Source of all values: a machine-learned model estimating the named method's output, not calculations or measurements. Some random noise has been added.

We report the estimated HSE06 pair binding energy (energy of the isolated neutral defects minus that of the neutral pair) for an extra Pd atom between lattice sites paired with interstitial Cr at nearest-neighbour distance in HfO2 (P21/c) as 1.12 eV.
We report the estimated HSE06 defect-defect binding energy for a single H atom replacing O and Na substituting for In side by side in crystalline InGaZnO4, with Ga and Zn ordered in rows (remark: all defects neutral) as 1.2 eV.
With estimated r2SCAN, the segregation energy (negative when the best interface site is more stable than a site inside the semiconductor) for a single Pd interstitial at the buried interface of YGa6 (relaxed from COD 1523759)-covered Ge(001) (remark: an idealized interface) is -1.5 eV.
The table lists the estimated r2SCAN interfacial segregation energy for a substitutional B atom placed at the Re (hcp)-on-SiGe(110) interface (remark: an idealized interface) as -1.0 eV.
The estimated r2SCAN+rVV10 value of the relaxed work of separation (impurity left on the energetically preferred surface) for CuZn(110) on MgO(110) (rock salt structure) with 2.7e14 atoms/cm² of Cl trapped beneath the film (remark: this method failed a lab check: a work of adhesion's change between two substrates) is 1.1 J/m2.
Checked the estimated HSE06 pair dissociation energy (energy needed to split the neutral pair into isolated neutral defects) for a single Cl atom replacing O directly beside the Au interstitial in SnO2 and got 1.47 eV.
The entry for one Cl atom in an interstitial position adjacent to Al at an interstitial site in silicon (remark: all defects neutral) records the estimated HSE06 binding energy as 0.8 eV.
Based on estimated HSE06, the pairwise binding energy for a complex of Ti on a host lattice site and an extra Nb atom between lattice sites at nearest-neighbour separation in Ge (remark: all defects neutral) is estimated at 1.6 eV.
When substitutional Zn on the Si site in the interfacial region of amorphous Mg0.8Al0.2O1.1/Si(001) (remark: an idealized interface; a learned potential made the glass) is treated with estimated r2SCAN, the interface segregation energy is -0.38 eV.
Estimated HSE06 interstitial detachment energy (cost of moving the added interstitial far from the cluster, all species neutral) for the defect in Ge (Fd-3m) made by adding an extra Hf atom between lattice sites to the C3V cluster: about 6.5 eV.
The estimated r2SCAN functional places the separation energy per unit area (after relaxation, impurity kept on the side that minimizes the energy) for a layer of Au(001) on a substrate of rock salt-type NaF(001) with 1/2 ML of H sandwiched between them (remark: not checked against measurements) at 0.0 J/m².
